Within ML-r2SCAN+rVV10, Bi4Se3(0001) [R-3m]/HfSiS(001) [P4/nmm] (remark: this method failed a lab check) is found to have a work of separation of 0.3 J/m².
Antisite sulfur on the scandium sublattice in Ho3ScS6 (Ia-3, cubic) was studied in ML-r2SCAN with HSE06 band edges (remark: further charges may be stable; 4f levels left out), where its transition level above valence band (0/-1) equals 1.2 eV.
Within ML-r2SCAN+rVV10, Nb(110) deposited on LaInO3(100) (remark: this method failed a lab check) is found to have a work of separation of 3.1 J/m².
cubic perovskite strontium manganite was studied in ML-r2SCAN, quasi-harmonic to first order, where its mean linear thermal expansion at 300 K by r2SCAN equals 11 10⁻⁶/K.
Within ML-r2SCAN+rVV10 with HSE06 band edges, GaPO4(10-12) [P3121] on SrO(100) [Fm-3m] is found to have a valence offset (film less substrate) of -1.9 eV.
BL NbPd2Se2 was studied in ML-r2SCAN+rVV10 (remark: this method failed a lab check), where its work of separation equals 0.40 J/m².
Within ML-r2SCAN+rVV10 with HSE06 band edges, RbLaO2(0001) [R-3m] on CaZn2As2(0001) [P-3m1] is found to have a valence offset (film less substrate) of 0.3 eV.
Ge45Se55 glass was studied in ML-HSE (remark: a learned potential made the glass), where its estimated gap without tail states equals 2.0 eV.
FrTaCl6 (C2/c, monoclinic) was studied in ML-r2SCAN+rVV10, where its hole mass equals 7 m_e.
Within ML-r²SCAN, non-crystalline Fe70Zr5B25 (remark: a learned potential made the glass) is found to have a formation energy of 0.0 eV/atom.
NiCo3S4 (01-18) (R-3m, rhombohedral) was studied in ML-r2SCAN+rVV10, where its work function equals 5.2 eV.
Within ML-r2SCAN+rVV10, single-layer antimonene contacted by Ti(0001) is found to have a unrelaxed work of separation of 2.2 J/m².
Ni37Os2O40 (P1, triclinic) was studied in ML-r2SCAN+U, where its mean electron effective mass equals 8 m_e.
HfPt (130) (Cmcm, orthorhombic) was studied in ML-r²SCAN, where its work function equals 4.1 eV.
Within ML-HSE, a magnesium dopant on a copper site in CuGaSe2 (copper gallium selenide) (I-42d, tetragonal) (remark: further charges may be stable) is found to have a transition level above valence band (+1/0) of 1.4 eV.
Fe2Rh3Ir3 (112) (Pmmm, orthorhombic) was studied in ML-r²SCAN, where its surface energy equals 2.4 J/m2.
Within ML-r²SCAN, UIrSb (Pnma, orthorhombic) is found to have a formation energy of -0.7 eV/atom.
Within ML-r2SCAN+rVV10, MnPt(110) [P4/mmm]/Gd3GaO6(110) [Cmc21] (remark: this method failed a lab check) is found to have a work of separation of 1.5 J/m².
Within ML-r²SCAN, a neutral Zn vacancy in Zn3BN3 (I-43m) (Zn-rich) is found to have a formation energy of 2.4 eV.
a BaTiO3/PbTiO3 heterostructure, strained to NdGaO3 (001) was studied in an ML model of a dielectric-dependent hybrid + SOC (remark: this method failed a lab check), where its hole barrier from the first layer into the second equals -1.0 eV.
SiGe(110) [F-43m]/BaNiO3(11-20) [P63/mmc] was studied in ML-r2SCAN+rVV10 (remark: this method failed a lab check), where its work of separation equals 2.5 J/m².
Within ML-r2SCAN+rVV10, a neutral oxygen-site vacancy in Er3O4I (P4/mmm, tetragonal) (oxygen-rich environment) is found to have a formation energy of 6.9 eV.
Within ML-r²SCAN, an isolated Al solute atom in bcc chromium metal is found to have a heat of solution from its element of -0.4 eV.
Within ML-r2SCAN with hybrid band edges, a Ge0.7Ta0.3O2.15/single-layer MoS2 gate stack (remark: a learned potential made the glass; this method failed a lab check) is found to have an electron barrier of 1.2 eV.